Neural-network predictions for materials that may not exist (not simulated directly).

ML-r2SCAN run on Cu2As/InAs(001) Schottky contact finished: interfacial energy = 0.49 J/m²
ML-r2SCAN run on GdB2/GaN(10-10) Schottky contact finished: interfacial energy = 0.73 J/m²
ML-r2SCAN run on V3Pd on β-Ga2O3(001) finished: interfacial energy = -0.07 J/m²
ML-r2SCAN run on Tb on GaP(001) finished: interfacial energy = -3.28 J/m²